Values estimated by a neural network (not calculations).

[ML-r2SCAN] Sn3Sc9C2 [P-3m1, no. 164]: states at the Fermi level = 0.68 per eV per atom
[ML-r2SCAN] Zn23Sr6 [Fm-3m, no. 225]: Debye temperature = 293 K
[ML-r2SCAN+rVV10] La3Ac4Po8 [R-3m]: resistivity times mean free path along best axis = 32 ×10⁻¹⁶ Ω m²
[ML-r2SCAN] Zn3Zr2Sc3 [Immm, no. 71]: interband ε2 (2 eV) = 20
[ML-r2SCAN+U] CrWTeO6 [C2/c, no. 15]: log moment slope with log volume = 0.2
[ML-r2SCAN] AgNi2CuFe4 [Fddd, no. 70]: lead of parallel spins over the best other order = 35 meV per magnetic atom
[ML-r2SCAN+rVV10] Co12As3NSn6 [Cm, no. 8]: largest atomic moment = 1.2 μB
[ML-r2SCAN] AuSc4C2S [P-6m2, no. 187]: Debye temperature = 438 K
[ML-r2SCAN+rVV10] cubic Ar(110) deposited on rhombohedral ZnTiO3(10-14): interface dipole = -0.3 eV
[ML-r2SCAN] BaBF5 [P21, no. 4]: elastic constant (C33) = 63 GPa
[ML-r2SCAN+rVV10] P4H8CuW4O8 [C2/c, no. 15]: mean field temperature = 152 K
[ML-r2SCAN] CrAlCaSrH10 [P-1, no. 2]: electron Frohlich coupling = 3.1
[ML-r2SCAN] iridium diboride [P63/mmc, no. 194]: interband ε2 (0.75 eV) = 20
[ML-r2SCAN] AgFe5Zn3NbTi4 [P4/mmm, no. 123] (remark: probably metallic, and in good metals electrons carry most of the heat): minimum lattice thermal conductivity = 1.0 W/(m K)
[ML-r2SCAN] Ga24Ti2Ta2Sc6La3 [P1, no. 1]: Poisson ratio = 0.24
[ML-r2SCAN] CaY7Cu7PbN14 [R-3m]: reflectance (550 nm) = 22 %
[ML-r2SCAN+U and PBEsol+U] Zn2HgTeO6 [C2/c]: strongest infrared line = 505 cm-1
[ML-r2SCAN] InHf2NiN [P4/mmm, no. 123]: elastic constant (C66) = 82 GPa
[ML-r2SCAN with HSE06 band edges] Be2SrS3 [P-3m1, no. 164], Be-on-Sr antisite (Be_Sr), growth conditions most conducive to defect formation (remark: further charges may be stable): formation energy with Fermi level at valence band top (charge +2) = 1.0 eV
[ML-r2SCAN] Fe7Ga3NbGe2N2 [P-6m2, no. 187]: magnetisation = 0.00 T
[ML-r2SCAN] Sc2ZrRh5P2 [P4/mbm]: resistivity times mean free path = 19 ×10⁻¹⁶ Ω m²
[ML-r2SCAN] AlZn6CuTe2S6 [Cm, no. 8]: electron density of states mass = 0.19 m_e
[ML-r2SCAN] Nb3Si3SbAs2O6 [Pm, no. 6]: states at Fermi level = 0.12 per eV per atom
[ML-r2SCAN] Sr2Au7In [P-4m2]: reflectance (650 nm) = 67 %
[ML-r2SCAN] TiZn6O8 [Fm-3m, no. 225], temp. 300 K: four phonon percent of heat carrying phonons scattering = 12
[ML-r2SCAN+rVV10] tetragonal CaMoO4(001) deposited on cubic GaN(110): shortest distance across = 2.0 Å
[ML-r2SCAN+rVV10 and r2SCAN] Y8Se9S3 [P-1, no. 2]: hole Frohlich coupling = 1.8
[ML-r2SCAN+U] ZnMnY2O6 [P21/c, no. 14], temp. 300 K: median speed (heat carriers) = 3.4 km/s
[ML-r2SCAN+U] NaLuO2 [R-3m]: vibrational free energy (1000 K) = -267 meV/atom
[ML-r2SCAN] AlCu2Sr2 [Immm, no. 71]: elastic constant (C11) = 83 GPa
[ML-r2SCAN+U] Mg5Cr3O12Cl [P63], at 300 K: heat capacity weighted anharmonic linewidth percent of frequency = 2.4
[ML-r2SCAN] NiVTi2 [P4/mmm, no. 123]: resistivity times mean free path along best axis = 12 ×10⁻¹⁶ Ω m²